Estimates from a network trained on simulations for real and hypothetical materials

Formula & Space group & Theory & Remark & Highest phonon wavenumber at q = 0 (without LO–TO splitting) [cm⁻¹] \\
\hline
CaGaSi5O12 & P-3 & ML-r2SCANh & without LO-TO splitting & 1173 \\